These calculated values have been blurred a little, so none is exact.

For Al-vacancy-assisted migration of Al-site Zr in zinc blende AlAs (F-43m, q=-2), approximate r2SCAN gives the 3D migration barrier as about 1.8 eV.
Modelling the InxGa1−xAs (x = 0.375)/InP heterojunction on a (001) InP substrate with approximate HSE06+SOC, one finds that the band offset CBM(InP) − CBM(In0.375Ga0.625As) is about 0.00 eV.
[approximate HSE06] The highest transition state energy for dopant hopping for C-vacancy-assisted migration of C-site B in diamond-cubic C (Fd-3m, q=-1, unpaired electrons: 2) is 1.82 eV.
For the (+1/0) charge transition level above the VBM of Al on Si's site next to B on Si's site in HfSiO4 (I41/amd) (remark: the host may rearrange around Al_Si–B_Si(+1); Al_Si–B_Si can rearrange into a lower defect), approximate HSE06 yields about 0.67 eV.
Evaluating the energy to transfer the dopant from the Al0.25Ga0.75N interior to the interface for C substituting for N at the Al0.25Ga0.75N/GaN(0001) heterointerface (2.85×10¹⁴ per cm²) with approximate r2SCAN gives -0.3 eV.
Turning to Sb2Te3 on ZrSe3, the approximate r2SCAN+rVV10 with HSE06 band edges band offset CBM(Sb2Te3) − CBM(ZrSe3) amounts to about -0.05 eV.
Method: approximate r2SCAN; property: 3D migration energy Em (upper bound); structure: interstitial Ge diffusion in monoclinic ZrO2 (P21/c, q=0); value: 2.89 eV.
With exchange and correlation described by approximate HSE06, the binding energy (neutral defects, positive means attraction) for the N–In complex (N_O–In_Sn) in α-SnO is 0.22 eV.
The entry for O solute in Pd at 750 K records the approximate r2SCAN grain boundary segregation free energy as -0.70 eV.
